Surrogate-model predictions for known or invented materials (not calculations)

Within ML-r²SCAN, Pd27Co9FeMn3Sc8 (space group P4/mmm) is found to have an interband imaginary permittivity ε″ at 1.5 eV of 26.5.
Within ML-r²SCAN + spin-orbit coupling, Ag2Ti2P2S11 (space group Pnma) is found to have a valence-band spin-splitting strength αv of 0.0000 eV Å.